Machine-learning estimates, not calculations

## β-Si3N4, Zn on Si's site next to interstitial K
surrogate HSE06 results
neutral binding energy: 5.88 eV

## anatase TiO2, first-neighbour pair formed by P occupying one Ti site and the B-on-Ti substitution
ML-estimated HSE06 results
Fermi-level-dependent binding energy at the conduction band's bottom: 0.47 eV

## CaF2 (Fm-3m), complex of substitutional Zr on the Ca site and Si substituting for Ca at nearest-neighbour separation
ML-estimated HSE06 results
remark: shallow levels aren't counted
thermodynamic -1/-2 level above the valence band: 8.55 eV

## bulk 2H-WSe2, interstitial As atom in the -1 charge state
estimated HSE06 results
long-range migration barrier: 1.18 eV

## α-Al2O3, B on Al's site next to Mg on Al's site
ML-estimated HSE06 results
remark: shallow levels aren't counted
transition level above valence band (0/-1): 1.46 eV

## LiTaO3 (R3c), migration of interstitial Br, rhombohedral, charge +3
ML-predicted r2SCAN results
migration barrier: 1.88 eV

## bixbyite In2O3, interstitial In atom next to substitutional Re on the In site
ML-HSE06 results
stabilization energy of the pair in Re_In(+1) + In_i(+1) → Re_In–In_i(+2): 0.64 eV

## bulk 2H-WS2, Cl on S's site next to Ti on W's site
surrogate HSE06 results
binding energy (positive if they attract) (Cl_S(+1) + Ti_W(-1) → Cl_S–Ti_W(0)): 1.08 eV

## o-HfO2 (Pca21), nearest-neighbour configuration of an interstitial Be atom and the Ti-on-Hf substitution
ML-predicted HSE06 results
binding energy in the neutral charge state: 1.26 eV

## ZrO2 (P42/nmc), Au in interstitial configuration carrying total charge +3, tetragonal
estimated r2SCAN results
migration enthalpy: 1.99 eV

## HfZrO4 (Pc), Na in place of one Zr atom beside substitutional As on the Hf sublattice, an ordered alloy
ML-estimated HSE06 results
binding energy (positive if they attract) (As_Hf(+1) + Na_Zr(-3) → As_Hf–Na_Zr(-2)): 1.03 eV

## diamond, Ga on C's site next to a vacancy of C
surrogate HSE06 results
binding energy (positive if they attract) (Ga_C(-1) + v_C(-1) → Ga_C–v_C(-2)): 5.99 eV

## β-Ga2O3, calcium in place of one gallium atom paired with a gallium vacancy
surrogate HSE06 results
remark: shallow levels aren't counted
transition level above valence band (+2/+1): 0.67 eV

## zinc-blende InP (F-43m), Ta substituting for In with one S atom in place of a host P atom as its nearest neighbour
ML-predicted HSE06 results
remark: shallow levels aren't counted
+2/+1 thermodynamic level (from VBM): 0.55 eV

## litharge-type SnO, one C atom in place of a host O atom and Li substituting for Sn on neighbouring sites
ML-predicted HSE06 results
remark: shallow levels aren't counted
+4/+3 level, VBM-referenced: 0.32 eV

## silicon, substitutional S on the Si site with the Na interstitial as its nearest neighbour
estimated HSE06 results
neutral binding energy: 0.78 eV